Machine-learning estimates, not calculations

According to estimated HSE06, W in interstitial configuration with charge +6 in Al2O3 (θ-phase) has a rate-limiting migration barrier of 2.4 eV. According to ML-r2SCAN, the +1 state of interstitially diffusing Cr in ZrO2 [P21/c] (monoclinic) has an activation energy for migration of 2.7 eV. At the ML-estimated r2SCAN level, interstitial Be in the +2 charge state in GaSb (zinc-blende) shows a migration barrier of 0.42 eV. At the ML-predicted HSE06 level, vanadium migration by the interstitial mechanism in Si2N2O [Cmc21] (orthorhombic, charge +1) shows a migration barrier of 0.5 eV. At the ML-predicted HSE06 level, the interstitial Pt atom carrying total charge +2 in YOF [R-3m] (rhombohedral) shows a migration barrier of 2.07 eV. At the ML-r2SCAN level, Ba_Cd bound to a nearest-neighbour Cd vacancy with charge -2 in CdTe [F-43m] (zinc-blende) shows an energy barrier for diffusion (excluding formation) of 1.61 eV. According to ML-r2SCAN, tantalum migration by the vacancy mechanism in ZnTe [F-43m] (zinc-blende, on Zn's site, paired with a vacancy of Zn, charge +1) has a hopping barrier for long-range diffusion of 1.63 eV. According to ML-HSE06, Si on the O site paired with a O vacancy, q = -2 in HfO2 [Pca21] (polar orthorhombic) has a migration energy of 3.25 eV. According to ML-predicted r2SCAN, diffusing Sb interstitials in the +3 charge state in AlAs [F-43m] (zinc-blende) has a migration barrier of 1.64 eV. According to ML-r2SCAN, Mo migration by the interstitial mechanism in GeO2 [P3121] (α-quartz, charge +2) has a rate-limiting migration barrier of 1.34 eV. At the surrogate r2SCAN level, N migration by the interstitial mechanism in Cu2O [Pn-3m] (cuprite, charge -1) shows a migration barrier of 0.8 eV. According to estimated r2SCAN, diffusing Br interstitials carrying total charge -1 in BN [F-43m] (zinc-blende) has a rate-limiting migration barrier of 2.43 eV.